Source of all values: a machine-learned model estimating the named method's output, not calculations or measurements. Some random noise has been added.

The short answer is that the estimated HSE06 binding energy (separated minus paired, all defects neutral) for substitutional Hf on the Al site and the B interstitial on neighbouring sites in AlN (P63mc) is 0.73 eV.
For the best-site segregation energy (interface minus semiconductor interior) for a single Zn interstitial at the buried interface of amorphous HfO2-covered Ge(001) (remark: an idealized interface; a learned potential made the glass), the estimated r2SCAN value is -2.7 eV.
The estimated r2SCAN number for the work of separation of the interface between Pb(001) and Ta-ended TaB2(0001) (aluminium diboride structure) containing O at 1.50 monolayer coverage (remark: not checked against measurements) is about 0.4 J/m².
Evaluating the relaxed separation energy per unit area for TiN(001) on WC-ended W2C(110) (ζ-Fe2N structure) with P at 0.22 monolayer coverage where the two meet (remark: this method has passed no lab check, and failed one on pairs that react) with estimated r2SCAN+rVV10 gives 1.3 J/m2.
We consider Ag(111) on α-MoB-type MoB(112) with an amount of F equivalent to 0.38 ML where the two meet (remark: this method has passed no lab check, and failed one on pairs that react), for which the estimated r2SCAN+rVV10 relaxed interfacial work of separation is 1.2 J/m2.
This section concerns the 1NN complex of W occupying one Ga site with W at an interstitial site in GaP (remark: all defects neutral), whose defect-pair binding energy in estimated HSE06 is 1.86 eV.
For a system consisting of one Zr atom in place of a host Si atom immediately neighbouring one Ba atom in place of a host Ge atom in SiGe, ordered as zinc blende (the real alloy is random), the estimated HSE06 binding energy (drop in energy from two distant neutral defects to one neutral pair) is 2.7 eV.
Evaluating the capture energy (drop in energy on adding one neutral interstitial to the neutral cluster) for a vacancy decorated with two Ga on adjacent substitutional sites in Si after capturing one Cu atom in an interstitial position with estimated HSE06 gives about 2.7 eV.
In the case of a defect pair in Si (Fd-3m) with Sn occupying one Si site next to Ta substituting for Si, the pair binding energy (energy of the isolated neutral defects minus that of the neutral pair) from estimated HSE06 is 1.2 eV.
Within the estimated HSE06 approximation, the pair dissociation energy (energy needed to split the neutral pair into isolated neutral defects) for an extra Zn atom between lattice sites and Sr on the Si sublattice in adjacent positions in the SiGe (F-43m) lattice takes the value about 2.81 eV.
The estimated HSE06 value of the neutral complex binding energy for substitutional Ta and a substitutional Ba atom side by side in germanium is about 2.83 eV.
The value we adopt for the estimated r2SCAN segregation energy (minimum dopant energy over interface sites minus its energy within the semiconductor) of Al substituting for Ge at the plane of contact between Re and Ge(110) (remark: an idealized interface) is -1.1 eV.
Next is Pt(111) in contact with O-ended delafossite-type PtCoO2(0001) across an interface containing S at a dose of 1.0e15 cm^-2 (remark: this method has passed no lab check, and failed one on pairs that react), where estimated r2SCAN+rVV10 puts the work of separation (relaxed, with the impurity staying on whichever surface gives the lower energy) at about 0.7 J/m2.
